Machine-learning estimates for materials that may not exist:

Calculations on the (001) surface of Sr2Au3As (Fmmm) with ML-r2SCAN yield an adsorption energy of CO by r2SCAN of -0.74 eV. With ML-r2SCAN, we obtain for the (011) surface of Ti5Ir6Ga (Immm) an adsorption energy of N by r2SCAN of -1.57 eV. With ML-r2SCAN, we obtain for the (310) face of Mo$_3$TaV (Cmcm, No. 63) an adsorption energy of H2O by r2SCAN of -0.79 eV. Calculations on the (111) face of AsBi$_2$Ni$_{12}$Sc$_{24}$ (P2$_1$/m, No. 11) with ML-r2SCAN yield an adsorption energy of H by r2SCAN of -1.13 eV. Calculations on the (20-1) surface of Ba5SrAu4 (C2/m) with ML-RPBE yield an adsorption energy of H by RPBE of -0.34 eV. Calculations on the (111) face of Co$_2$Ga$_4$Rh$_2$Ti$_3$Zn (P4/mmm, No. 123) with ML-r2SCAN yield an adsorption energy of C by r2SCAN of 1.88 eV. Calculations on the (10-11) face of Au$_5$Bi$_3$Ge$_9$Re (P-3, No. 147) with ML-r2SCAN yield an adsorption energy of CO by r2SCAN of -1.39 eV. With ML-r2SCAN, we obtain for the (11-21) surface of RhB (P-6m2) an adsorption energy of H by r2SCAN of -0.48 eV. Calculations on the (100) face of Ca$_2$GeO$_6$Ti (P2$_1$/c, No. 14) with ML-RPBE yield an adsorption energy of Cl by RPBE of 0.10 eV. Calculations on the (0001) face of CdSn$_2$ (R-3m, No. 166) with ML-RPBE yield an adsorption energy of CO by RPBE of 0.07 eV. Calculations on the (111) surface of Mo12GeHf3 (Pmmm) with ML-RPBE yield an adsorption energy of N by RPBE of -1.83 eV. Calculations on the (111) face of Au$_5$Ca$_2$Si$_2$ (P4/mmm, No. 123) with ML-RPBE yield an adsorption energy of CO by RPBE of -0.46 eV.